Machine-learning estimates, not calculations

We ran ML-predicted r²SCAN+rVV10 on trigonal MgBr2(0001) with a rhombohedral KHoS2(0001) overlayer and found that its work of separation is 0.2 J/m². When D019 Ti3Al(10-10) with a hexagonal Zn(0001) overlayer is calculated with ML-predicted r²SCAN+rVV10, the work of separation is 2.9 J/m². When F-43m GaN(100) on Fm-3m LiBr(100) is calculated with ML-predicted r²SCAN+rVV10, the work of separation is 0.9 J/m². We ran ML-predicted r²SCAN+rVV10 on orthorhombic ScSi(001) with a hexagonal C(0001) overlayer and found that its work of separation is 0.4 J/m². When monoclinic HfSe3(10-1) with a WC-type ZrTe(10-11) overlayer is calculated with ML-predicted r²SCAN+rVV10 (remark: this method failed a lab check: work of separation), the work of separation is 2.3 J/m². When R-3m Y2C(10-14) on Fm-3m Co2MnGa(100) is calculated with ML-predicted r²SCAN+rVV10, the work of separation is 3.1 J/m². We ran ML-predicted r²SCAN+rVV10 on rhombohedral Pd20Te7(11-20) with a hexagonal FeSn(20-21) overlayer and found that its work of separation is 2.3 J/m². We ran ML-predicted r²SCAN+rVV10 on rhombohedral RbNdSe2(0001) with an orthorhombic Ti6Ge5(011) overlayer (remark: this method failed a lab check: work of separation) and found that its work of separation is 0.4 J/m². We ran ML-predicted r²SCAN+rVV10 on tetragonal Mo5Ge3(110) with a tetragonal Ta2Ni(110) overlayer and found that its work of separation is 4.8 J/m². When tetragonal SrWO4(001) with a rhombohedral B13C2(01-12) overlayer is calculated with ML-predicted r²SCAN+rVV10 (remark: this method failed a lab check: work of separation), the work of separation is 2.4 J/m². We ran ML-predicted r²SCAN+rVV10 on orthorhombic TlF(001) with an ilmenite-type CaSnO3(01-12) overlayer and found that its work of separation is 1.2 J/m². We ran ML-predicted r²SCAN+rVV10 on rhombohedral MgAl2Se4(0001) with a hexagonal C(0001) overlayer (remark: this method failed a lab check: work of separation) and found that its work of separation is 0.3 J/m². When Cu3Au(111) on Sc-ended aluminium diboride-type ScB2(0001) is calculated with ML-predicted r²SCAN+rVV10 (remark: this method has passed no lab check, and failed one on pairs that react), the work of separation is 3.4 J/m². We ran ML-predicted r²SCAN+rVV10 on cubic LaAlO3(100) with a cubic Cu3TaSe4(100) overlayer and found that its work of separation is 1.1 J/m². When monoclinic As2S3(010) with a cubic Li2Se(110) overlayer is calculated with ML-predicted r²SCAN+rVV10, the work of separation is 0.4 J/m². When monoclinic MoTe2(001) with a tetragonal FePt(101) overlayer is calculated with ML-predicted r²SCAN+rVV10, the work of separation is 1.2 J/m². We ran ML-predicted r²SCAN+rVV10 on tetragonal AlGaAs2(100) [zincblende (110)] with an oP10-CrB4(100) overlayer (remark: this method failed a lab check: work of separation) and found that its work of separation is 2.3 J/m². When tetragonal Sr3Ti2O7(001) with an orthorhombic SiS2(110) overlayer is calculated with ML-predicted r²SCAN+rVV10, the work of separation is 0.3 J/m². We ran ML-predicted r²SCAN+rVV10 on Tl(0001) on orthorhombic perovskite-type NaTaO3(010) (remark: this method failed a lab check: a work of adhesion's change between two substrates) and found that its work of separation is 0.5 J/m². We ran ML-predicted r²SCAN+rVV10 on I4/mmm In(001) on R-3m YOF(0001) (remark: this method failed a lab check: work of separation) and found that its work of separation is 0.3 J/m². We ran ML-predicted r²SCAN+rVV10 on cubic ZrRu(110) with a cubic PtSn2(110) overlayer and found that its work of separation is 3.3 J/m². When cubic LaMg(110) with a rhombohedral Bi(01-12) overlayer is calculated with ML-predicted r²SCAN+rVV10, the work of separation is 1.7 J/m². When Pm-3n V3Ge(100) on Fm-3m PaAs(100) is calculated with ML-predicted r²SCAN+rVV10, the work of separation is 2.7 J/m². We ran ML-predicted r²SCAN+rVV10 on Ca(111) on litharge-type SnO(001) (remark: this method failed a lab check: a work of adhesion's change between two substrates) and found that its work of separation is 0.6 J/m².